# Properties predicted by machine learning for real and hypothetical materials (not first-principles results)

- a-Ta0.48Zn0.24Hf0.16Nb0.12O2.06: ML-r2SCAN+rVV10 (remark: a learned potential made the glass) density 7.28 g/cm³
- CaSnWO6 [P-31c]: ML-DFT-r2SCAN bulk modulus 107 GPa
- GaZr4S3 [P6_3/mmc, #194], neutral sulfur vacancy, S-rich conditions: ML-DFT-r2SCAN formation energy 3.93 eV
- BaSnP2 [C2/c], (101) surface, from the bulk band edges: ML-DFT-HSE06 ionization energy 4.35 eV
- Ti2SnP3Ru3 [C2/m], (010) surface: ML-r2SCAN+rVV10 surface energy 1.63 J/m²
- Nb dissolved in Mo at 450 K: ML-DFT-r2SCAN free energy of segregation to grain boundaries -0.16 eV
- ordered Hf1.5Zr0.5CoN [Pm-3m, #221], (110) surface plane: ML-DFT-r2SCAN work function 3.45 eV
- Sb2Te (0001)/hexagonal ZnS (0001)A [4H polytype] interface, coincidence cell 2: ML-r2SCAN+rVV10 (remark: this method failed a lab check) work of separation 0.38 J/m²
- amorphous Si0.8Ga0.2N1.27 on GaN: ML-r2SCAN with hybrid band edges (remark: a learned potential made the glass; this method failed a lab check) electron barrier 1.57 eV
- ZrN (100)/AlP (110) interface: ML-r2SCAN+rVV10 with HSE06 band edges (remark: this method failed a lab check) electron barrier 0.80 eV
- BaCaN [P4/nmm, #129], neutral nitrogen vacancy, N-rich conditions: ML-DFT-r2SCAN formation energy 2.46 eV
- amorphous SiO2/HfO2 with a mixed-oxide dipole layer (50% Be, 50% W): ML-DFT-r2SCAN (remark: a learned potential made the glass; this method failed a lab check; the HfO2 is largely crystalline) threshold shift 0.010 V
- C16H17NO4SZn [P21]: ML-DFT-HSE06 estimated band gap 4.26 eV
- Zn2(BS3)F [Pnma, #62], fluorine interstitial: ML-DFT-HSE06 (remark: further charges may be stable) transition level above valence band (+1/0) 0.64 eV
- Th13S14Te12 [I4/mmm, #139]: ML-r2SCAN+rVV10 bulk modulus 72 GPa
- a-Hf0.49Sr0.28Ti0.23O1.72: ML-r2SCAN+rVV10 (remark: a learned potential made the glass) density 6.70 g/cm³
- Ti3CoN [P4/mbm]: ML-DFT-r2SCAN bulk modulus 192 GPa
- WMoS4 [Cmm2], Ga on W's site: ML-DFT-HSE06 (remark: further charges may be stable) transition level above valence band (+1/0) 0.01 eV
- SrZrO3/BaSnO3 heterojunction on a (001) LaScO3 substrate: an ML model of a dielectric-dependent hybrid + SOC (remark: this method failed a lab check) hole barrier from the first layer into the second 0.06 eV
- body-centered cubic tantalum metal, dilute Pd dopant: ML-DFT-r2SCAN heat of solution from its element -0.74 eV
- Sr4La2Fe2Ga2O13 [Cmmm, #65]: ML-r2SCAN+U formation energy -2.84 eV per atom
- ordered MgNiSn0.5Ge0.5 [Pbcm, #57]: ML-DFT-PBEsol phonon-limited resistivity at 300 K 16.8 μΩ cm
- a-HfO2–Pt3Ni interface: ML-DFT-r2SCAN (remark: a learned potential made the glass; this method failed a lab check) effective work function 4.97 eV
- LaTmO3 [Pnma, #62], neutral thulium vacancy, Tm-rich conditions: ML-DFT-r2SCAN formation energy 13.83 eV